rhombohedral Te<sub>4</sub>O<sub>9</sub>(0001)/ZrPdSn(110) [F-43m] stack
functional: ML-r²SCAN+rVV10 with HSE06 band edges
valence band discontinuity ΔE<sub>v</sub> (positive if higher in Te<sub>4</sub>O<sub>9</sub>): -2.59 eV

orthorhombic Sb<sub>2</sub>S<sub>3</sub>(100)/tetragonal TeO<sub>2</sub>(101) stack
functional: ML-r²SCAN+rVV10 with HSE06 band edges
valence band discontinuity ΔE<sub>v</sub> (positive if higher in Sb<sub>2</sub>S<sub>3</sub>): 1.35 eV

P-3m1 ZrS2(0001) on C2/m As2Te3(001)
functional: ML-r²SCAN+rVV10 with HSE06 band edges
valence band discontinuity ΔE<sub>v</sub> (positive if higher in ZrS<sub>2</sub>): -1.34 eV

rhombohedral Sb<sub>2</sub>Te<sub>2</sub>Se(0001)/trigonal SrSb<sub>2</sub>O<sub>6</sub>(10-11) stack, coincidence cell 2
functional: ML-r²SCAN+rVV10 with HSE06 band edges
valence band discontinuity ΔE<sub>v</sub> (positive if higher in Sb<sub>2</sub>Te<sub>2</sub>Se): 3.48 eV